Properties predicted by machine learning for known or invented materials (not calculations):

ML-r²SCAN+U shifted to the HSE06 gap run on FeAlS3 (space group R-3) finished: refractive index at a wavelength of 589 nm = 4.03
ML-r²SCAN+rVV10 shifted to the HSE06 gap run on Cs4K2PAs (space group P-6m2) finished: refractive index at a wavelength of 589 nm = 2.41
ML-r²SCAN shifted to the HSE06 gap+SOC run on KNaTeS2 (space group Cmc2_1) finished: refractive index at a wavelength of 589 nm = 2.97
ML-r²SCAN shifted to the HSE06 gap run on RbSc(NH2)4 (space group C2/c) finished: refractive index at a wavelength of 589 nm = 1.69
ML-r²SCAN shifted to the HSE06 gap run on Cs3KCr2O8 (space group P-3m1) finished: refractive index at a wavelength of 589 nm = 1.87
ML-r²SCAN shifted to the HSE06 gap run on Ba5SiO4Br6 (space group C2/c) finished: refractive index at a wavelength of 589 nm = 1.85
ML-r²SCAN shifted to the HSE06 gap run on Ba2BiPaO6 (space group C2/m) finished: refractive index at a wavelength of 589 nm = 2.17
ML-r²SCAN+rVV10 shifted to the HSE06 gap run on Cd2InSbTe2 (space group Pmn2_1) finished: refractive index at a wavelength of 589 nm = 3.58
ML-r²SCAN+rVV10 shifted to the HSE06 gap run on C16H20PaO12P2 (space group P-1) finished: refractive index at a wavelength of 589 nm = 1.74
ML-r²SCAN shifted to the HSE06 gap run on Sr3CuGe2O8 (space group P-3m1) finished: refractive index at a wavelength of 589 nm = 1.85
ML-r²SCAN+rVV10 shifted to the HSE06 gap run on O7H5BrAs2 (space group P21/c) finished: refractive index at a wavelength of 589 nm = 1.71
ML-r²SCAN+rVV10 shifted to the HSE06 gap run on RbLaCdSe3 (space group Cm) finished: refractive index at a wavelength of 589 nm = 2.46
ML-r²SCAN shifted to the HSE06 gap run on FrCs3O2 (space group P-4m2) finished: refractive index at a wavelength of 589 nm = 2.04
ML-r²SCAN shifted to the HSE06 gap run on Cs2GaP3O10 (space group P2_1/c) finished: refractive index at a wavelength of 589 nm = 1.58
ML-r²SCAN shifted to the HSE06 gap run on K3PO3Se (space group R3c) finished: refractive index at a wavelength of 589 nm = 1.71
ML-r²SCAN+rVV10 shifted to the HSE06 gap run on ZnCl2 (space group R-3m) finished: refractive index at a wavelength of 589 nm = 1.87